Surrogate-model predictions

compound; theory; remark; ideal work of separation [J/m²]
P-6m2 ZrTe(10-10) on I4/mcm Zr2Ni(110); estimated r2SCAN+rVV10; -; 2.1
Pnma ZrGe(001) on P-3m1 CaZn2P2(0001); estimated r2SCAN+rVV10; this method failed a lab check: work of separation; 1.66
Fm-3m PbSe(111) on F-43m AlSb(111)A; estimated r2SCAN+rVV10; -; 1.05
CsCl-type TbMg(100) grown on body-centered cubic molybdenum(111); estimated r2SCAN+rVV10; -; 3.38
tetragonal thallium indium ditelluride (110) grown on cubic lithium sulfide (111); estimated r2SCAN+rVV10; -; 0.28
hexagonal CaAgAs(10-10) grown on orthorhombic potassium cuprate(III) (010); estimated r2SCAN+rVV10; -; 1.34
fcc copper(110) grown on WC-type zirconium monotelluride (10-10); estimated r2SCAN+rVV10; -; 1.26
cubic lutetium monosulfide (100) grown on tetragonal tribarium silicate (001); estimated r2SCAN+rVV10; this method failed a lab check: work of separation; 1.05
body-centered cubic molybdenum(100) grown on hexagonal scandium diboride (0001); estimated r2SCAN+rVV10; -; 5.95
Pm-3n Mo3Ga(110) on Fm-3m Na2Se(110); estimated r2SCAN+rVV10; this method failed a lab check: work of separation; 1.64
body-centered cubic vanadium(110) grown on orthorhombic Sr₂In₂O₅(100); estimated r2SCAN+rVV10; this method failed a lab check: work of separation; 4.04
orthorhombic Sr₂Sn(100) grown on tetragonal copper zinc germanium selenide (103); estimated r2SCAN+rVV10; -; 1.56
Fm-3m Ir(100) on R-3 Ba2BiSbO6(01-12); estimated r2SCAN+rVV10; this method failed a lab check: work of separation; 1.02
rhombohedral cadmium cyanamide (01-12) grown on cubic aluminum phosphide (110); estimated r2SCAN+rVV10; -; 0.66
monoclinic Pd₇Se₂(100) grown on cubic SrPd₂(111); estimated r2SCAN+rVV10; -; 2.61
osmium(0001)–TaN-terminated ditantalum nitride (10−11) interface; estimated r2SCAN+rVV10; this method has passed no lab check, and failed one on pairs that react; 3.81